{"compound": "Ir2Zr", "space_group": "I4/mmm", "system": "(101) surface", "method": "ML-r2SCAN meta-GGA", "WF [eV]": 4.4}
{"compound": "I-42d MgGeP2(001) on I4/mmm Ba2ZnN2(001)", "method": "ML-r²SCAN+rVV10 with HSE06 band edges", "Ev(MgGeP2) - Ev(Ba2ZnN2) [eV]": -0.6}
{"compound": "Ti", "space_group": "P6_3/mmc", "system": "isolated Si impurity", "method": "ML-r2SCAN meta-GGA", "solution energy relative to the elemental solute [eV]": -1.4}
{"compound": "CdK2Fr2Sb2", "space_group": "R-3m", "method": "ML-r²SCAN+rVV10", "enthalpy of formation [eV atom⁻¹]": -0.5}
{"compound": "C17H18Br2N2O", "space_group": "C2/c", "method": "ML-HSE06 hybrid DFT", "predicted Eg [eV]": 4.1}
{"compound": "Li8TaNb7O24", "space_group": "R3", "method": "ML-HSE06 hybrid DFT", "predicted Eg [eV]": 5.1}
{"compound": "SrTiO3/NaxAg1−xSbO3 (x = 0.5) interface on CaTiO3(001)", "method": "an ML model of a dielectric-dependent hybrid+SOC", "remark": "this method failed a lab check", "Ev(SrTiO3) - Ev(Na0.5Ag0.5SbO3) [eV]": -0.5}
{"compound": "MgSe1−xTex (x = 0.375)/AlSb interface on InAs(001)", "method": "ML-HSE06+SOC", "remark": "this method failed a lab check", "Ev(MgSe0.625Te0.375) - Ev(AlSb) [eV]": -1.6}
{"compound": "amorphous zirconium-silicon-phosphorus (77 at.% Zr, 9 at.% Si and 14 at.% P)", "method": "ML-r2SCAN meta-GGA", "remark": "a learned potential made the glass", "mass density ρm [g/cm^3]": 6.2}
{"compound": "La3ScSi4Bi2P12At2", "space_group": "P3m1", "method": "ML-r2SCAN meta-GGA", "me* [mₑ]": 0.5}
{"compound": "ordered Ga0.75Al0.25P", "space_group": "Cm", "system": "P antisite on the Al site (PAl)", "method": "ML-HSE06 hybrid DFT", "remark": "further charges may be stable", "(0/-1) defect level above the top of the valence band [eV]": 2.1}
{"compound": "SnMg2SbN", "space_group": "P4/mmm", "method": "ML-r2SCAN meta-GGA", "enthalpy of formation [eV atom⁻¹]": -0.3}
{"compound": "Ba2Ca6Si12Ag3Ge9", "space_group": "Fddd", "method": "ML-r2SCAN meta-GGA", "elastic shear modulus [GPa]": 40}
{"compound": "Pd3Te4", "space_group": "C2/m", "method": "ML-r2SCAN meta-GGA", "bulk modulus B [GPa]": 77}
{"compound": "Bi2Sr2O2Te3", "space_group": "I4_122", "method": "ML-r²SCAN+rVV10", "elastic shear modulus [GPa]": 22}
{"compound": "GaDyZn3BaO7", "space_group": "P6_3mc", "system": "(10-10) surface, from the bulk band edges", "method": "ML-r2SCAN meta-GGA", "remark": "4f levels left out", "E_vac − E_VBM [eV]": 5.6}